Calculated results with some random noise added

We ran approximate HSE on a complex of sulfur substituting for carbon and beryllium substituting for silicon in 4H-SiC and found that its binding energy Eb (p-type limit, EF = Ev, > 0 is attractive) is 1.69 eV.

When C on O's site next to a vacancy of O in HfZrO4 (space group Pc) (an ordered alloy) is calculated with approximate HSE (remark: the host may rearrange around C_O–v_O(+8); C_O–v_O(+8) may not be converged; the host may rearrange around C_O(+6); C_O(+6) may not be converged), the binding energy Eb (C_O (q = +6) + V_O (q = +2) → (C_O–V_O) (q = +8), > 0 is attractive) is -0.26 eV.

When a complex of interstitial silicon and germanium on a lattice site in Si is calculated with approximate HSE, the binding energy Eb (Ge_Si (q = 0) + Si_i (q = 0) → (Ge_Si–Si_i) (q = 0), > 0 is attractive) is 0.05 eV.

When a complex of a gallium vacancy and sulfur substituting for phosphorus in GaP is calculated with approximate HSE (remark: v_Ga can rearrange into a lower defect), the binding energy Eb (S_P (q = +1) + V_Ga (q = -2) → (S_P–V_Ga) (q = -1), > 0 is attractive) is 1.63 eV.